Properties predicted by machine learning for known or invented materials (not first-principles results):

At the ML-r2SCAN level, the (1-10) surface of C12H11N3O7 (space group P-1) (from the bulk band edges) shows an ionization potential (IP) of 6.14 eV.
According to an ML model of a dielectric-dependent hybrid with spin–orbit coupling, the junction between BiYO3 and SrZrO3, strained to BaHf0.5Sn0.5O3 (001) (remark: this method failed a lab check) has a valence band offset ΔE_v (positive if lower in SrZrO3) of 1.29 eV.